Calculated results with some random noise added

## 4H-SiC, 1NN complex of a single H interstitial with Sc at a site normally held by Si
approximate HSE06 results
binding energy (positive if they attract) (Sc_Si(-1) + H_i(-1) → Sc_Si–H_i(-2)): 0.41 eV